Predictions of a model fitted to DFT for known or invented materials (not simulated directly).

stack of two CrAgP2S6 monolayers by ML-r2SCAN+rVV10 (remark: this method failed a lab check) → work of adhesion 0.252 J/m2
bilayer TaPd2Te2 by ML-r2SCAN+rVV10 (remark: this method failed a lab check) → work of adhesion 0.374 J/m2
bilayer MoAg2Se4 by ML-r2SCAN+rVV10 (remark: this method failed a lab check) → work of adhesion 0.290 J/m2
bilayer MoCdTeS6 by ML-r2SCAN+rVV10 (remark: this method failed a lab check) → work of adhesion 0.336 J/m2
stack of two NbBr monolayers by ML-r2SCAN+rVV10 (remark: this method failed a lab check) → work of adhesion 0.286 J/m2
2L 1T′-PdHf2 by ML-r2SCAN+rVV10 (remark: this method failed a lab check) → work of adhesion 0.405 J/m2
bilayer VFeTe4 by ML-r2SCAN+rVV10 (remark: this method failed a lab check) → work of adhesion 0.370 J/m2
stack of two TaIrTe3 monolayers by ML-r2SCAN+rVV10 (remark: this method failed a lab check) → work of adhesion 0.355 J/m2
bilayer HfSe5 by ML-r2SCAN+rVV10 (remark: this method failed a lab check) → work of adhesion 0.278 J/m2
stack of two ZnAsSe3 monolayers by ML-r2SCAN+rVV10 (remark: this method failed a lab check) → work of adhesion 0.275 J/m2
stack of two FeCl2 monolayers by ML-r2SCAN+rVV10 (remark: this method failed a lab check) → work of adhesion 0.207 J/m2
stack of two WSe2 monolayers by ML-r2SCAN+rVV10 (remark: this method failed a lab check) → work of adhesion 0.350 J/m2
stack of two Cd2Ga2Se5 monolayers by ML-r2SCAN+rVV10 (remark: this method failed a lab check) → work of adhesion 0.274 J/m2
stack of two CuI monolayers by ML-r2SCAN+rVV10 (remark: this method failed a lab check) → work of adhesion 0.255 J/m2
stack of two TiS5 monolayers by ML-r2SCAN+rVV10 (remark: this method failed a lab check) → work of adhesion 0.288 J/m2
stack of two NiBr2 monolayers by ML-r2SCAN+rVV10 (remark: this method failed a lab check) → work of adhesion 0.220 J/m2
stack of two Nb3SiTe6 monolayers by ML-r2SCAN+rVV10 (remark: this method failed a lab check) → work of adhesion 0.360 J/m2
stack of two TiNbTe4 monolayers by ML-r2SCAN+rVV10 (remark: this method failed a lab check) → work of adhesion 0.371 J/m2
stack of two Au2S monolayers by ML-r2SCAN+rVV10 (remark: this method failed a lab check) → work of adhesion 0.357 J/m2
bilayer TiVS4 by ML-r2SCAN+rVV10 (remark: this method failed a lab check) → work of adhesion 0.345 J/m2
stack of two InTeCl monolayers by ML-r2SCAN+rVV10 (remark: this method failed a lab check) → work of adhesion 0.211 J/m2
stack of two In2PAs2 monolayers by ML-r2SCAN+rVV10 (remark: this method failed a lab check) → work of adhesion 0.337 J/m2
bilayer Ca(OH)2(H2O) by ML-r2SCAN+rVV10 (remark: this method failed a lab check) → work of adhesion 0.580 J/m2
stack of two VS monolayers by ML-r2SCAN+rVV10 (remark: this method failed a lab check) → work of adhesion 0.403 J/m2
bilayer ZnAl2Se4 (space group 186) by ML-r2SCAN+rVV10 (remark: this method failed a lab check) → work of adhesion 0.323 J/m2
stack of two TcTe2 monolayers by ML-r2SCAN+rVV10 (remark: this method failed a lab check) → work of adhesion 0.329 J/m2
stack of two YSe3 monolayers by ML-r2SCAN+rVV10 (remark: this method failed a lab check) → work of adhesion 0.372 J/m2
stack of two LiTi2O4(OH) monolayers by ML-r2SCAN+rVV10 (remark: this method failed a lab check) → work of adhesion 0.483 J/m2
stack of two CuS2Cl monolayers by ML-r2SCAN+rVV10 (remark: this method failed a lab check) → work of adhesion 0.273 J/m2
bilayer PdS2 by ML-r2SCAN+rVV10 (remark: this method failed a lab check) → work of adhesion 0.400 J/m2
bilayer Ni(OH)2 by ML-r2SCAN+rVV10 (remark: this method failed a lab check) → work of adhesion 0.643 J/m2
stack of two SrSb2S4 monolayers by ML-r2SCAN+rVV10 (remark: this method failed a lab check) → work of adhesion 0.332 J/m2